Estimates, from a fitted model

For each compound: ML-estimated C44 [GPa]; ML-estimated highest phonon frequency [cm⁻¹]
PbMg0.6Nb0.4O3 68 752
cubic Zr3Si (Pm-3n, cubic) 58 322
Sr3TlI6Cl3 9.1 198
Ir0.25Ru0.75Ni8 132 289
ErOF 68 525
NiMoIr (Im-3m) 140 254
EuB12 165 1182
TbGd15Pb9 28.7 153
HoO12 7.6 1508
Ca0.081Mn0.0138Fe2.925Al1.9Mg0.0552Si3O12 93 1011
K2PdF4Cl2 9.8 526
CaTlH3 20.1 1318
V3Sb7 27.5 261
ZnMoS3 23.2 457
Zr5Ni 29.9 224
Ni3.04Al0.88Mn0.056Ta0.024 134 334
Cs2CdH4 6.1 1320
RbNi2I2Cl3 5.5 335
cubic EuTi0.74Nb0.26O3 (Pm-3m, cubic) 98 647
Ca9Sn3N2 39.7 339
Cd2Sn 16.2 109
Nb0.27Mn0.73 96 302
Re0.29Mo0.71 109 260
TiGe 75 335
boron monoxide 15.4 1528
Na8Zr6CoF34 22.8 629
samarium trihydride 41.9 1472
CoIr3 209 207
NbPdMo 68 258
tetragonal LuNi2Mo2C (I4/mmm, tetragonal) 71 602
MnAuPd2 79 197
Be3Sb6.1Te0.9 34.1 426